ML-HSE06+SOC predicts that the AlAsSb (Sb content 12.5%)/HgMgS (Hg content 25%) heterojunction, strained to Ge (110) (remark: this method failed a lab check) has an electron barrier from the first layer into the second of -0.44 eV.

ML-HSE06+SOC gives the ZnSe/CdSe heterojunction, strained to InP (001) (remark: this method failed a lab check) an electron barrier from the first layer into the second of -0.71 eV.

ML-HSE06+SOC gives the In0.375Al0.125Ga0.5P/ZnSSe (Se content 75%) heterojunction, strained to Si0.5Ge0.5 (001) (remark: this method failed a lab check) an electron barrier from the first layer into the second of -0.14 eV.

ML-HSE06+SOC predicts that the InGaP (In content 50%)/AlPSb (Sb content 37.5%) heterojunction, strained to GaAs (001) (remark: this method failed a lab check) has an electron barrier from the first layer into the second of -0.17 eV.

ML-HSE06+SOC predicts that the GaAs/ZnMgSe (Zn content 12.5%) heterojunction, strained to InP (001) (remark: this method failed a lab check) has an electron barrier from the first layer into the second of 0.68 eV.

ML-HSE06+SOC gives the InGaAs (In content 62.5%)/InAlAs (In content 43.75%) heterojunction, strained to Al0.0625Ga0.9375As (001) (remark: this method failed a lab check) an electron barrier from the first layer into the second of 0.68 eV.

ML-HSE06+SOC gives CdS0.75Te0.25/In0.5625Al0.4375As on InP(110) (remark: this method failed a lab check) an electron barrier from the first layer into the second of 0.40 eV.

ML-HSE06+SOC gives the InAlP (In content 37.5%)/Ge heterojunction, strained to Ge (110) (remark: this method failed a lab check) an electron barrier from the first layer into the second of -0.07 eV.

ML-HSE06+SOC gives the ZnCdS (Zn content 81.25%)/AlGaAs (Al content 25%) heterojunction, strained to GaSb (110) (remark: this method failed a lab check) an electron barrier from the first layer into the second of -0.07 eV.

ML-HSE06+SOC gives the In0.0625Ga0.9375As0.8125P0.1875/MgS heterojunction, strained to GaAs (110) (remark: this method failed a lab check) an electron barrier from the first layer into the second of 0.55 eV.

ML-HSE06+SOC gives the CdSe/Zn0.625Mg0.375Se0.5625Te0.4375 heterojunction, strained to In0.75Al0.25As (001) (remark: this method failed a lab check) an electron barrier from the first layer into the second of 1.09 eV.

ML-HSE06+SOC predicts that the InGaAs (In content 37.5%)/InGaP (In content 50%) heterojunction, strained to GaAs (110) (remark: this method failed a lab check) has an electron barrier from the first layer into the second of 0.44 eV.

ML-HSE06+SOC gives the In0.4375Al0.375Ga0.1875P/In0.0625Ga0.9375As0.75P0.25 heterojunction, strained to GaAs (001) (remark: this method failed a lab check) an electron barrier from the first layer into the second of -0.12 eV.

ML-HSE06+SOC gives the GaAsSb (Sb content 43.75%)/Al0.75Ga0.25As0.625Sb0.375 heterojunction, strained to AlAs0.625P0.375 (110) (remark: this method failed a lab check) an electron barrier from the first layer into the second of -0.12 eV.

ML-HSE06+SOC gives the InGaAs (In content 25%)/GaAsP (P content 18.75%) heterojunction, strained to GaAs0.375P0.625 (001) (remark: this method failed a lab check) an electron barrier from the first layer into the second of 0.38 eV.

ML-HSE06+SOC predicts that the GaAsP (P content 43.75%)/AlGaP (Al content 75%) heterojunction, strained to Al0.0625Ga0.9375Sb (001) (remark: this method failed a lab check) has an electron barrier from the first layer into the second of 0.06 eV.

ML-HSE06+SOC predicts that the In0.25Al0.3125Ga0.4375As/InGaAs (In content 56.25%) heterojunction, strained to GaAs0.625Sb0.375 (001) (remark: this method failed a lab check) has an electron barrier from the first layer into the second of -0.46 eV.

ML-HSE06+SOC gives the In0.4375Al0.5625As0.625Sb0.375/InAsP (P content 37.5%) heterojunction, strained to InAs (001) (remark: this method failed a lab check) an electron barrier from the first layer into the second of -0.69 eV.

ML-HSE06+SOC gives the GaAsSb (Sb content 62.5%)/In0.1875Al0.8125As0.375Sb0.625 heterojunction, strained to GaSb (001) (remark: this method failed a lab check) an electron barrier from the first layer into the second of 0.72 eV.

ML-HSE06+SOC predicts that the In0.3125Ga0.6875As0.375Sb0.625/In0.4375Al0.5625As0.9375Sb0.0625 heterojunction, strained to GaSb (001) (remark: this method failed a lab check) has an electron barrier from the first layer into the second of 0.20 eV.

ML-HSE06+SOC gives the InAs/In0.5Al0.5As0.5Sb0.5 heterojunction, strained to InP (110) (remark: this method failed a lab check) an electron barrier from the first layer into the second of 0.82 eV.

ML-HSE06+SOC gives the SiGe (Ge content 40.625%)/SiGe (Ge content 25%) heterojunction, strained to Si0.5Ge0.5 (001) (remark: this method failed a lab check) an electron barrier from the first layer into the second of -0.15 eV.

ML-HSE06+SOC gives the In0.3125Ga0.6875As0.1875Sb0.8125/AlSb heterojunction, strained to InP (001) (remark: this method failed a lab check) an electron barrier from the first layer into the second of 0.26 eV.

ML-HSE06+SOC predicts that the InAs0.625P0.1875Sb0.1875/ZnMgTe (Zn content 87.5%) heterojunction, strained to GaSb (001) (remark: this method failed a lab check) has an electron barrier from the first layer into the second of 1.45 eV.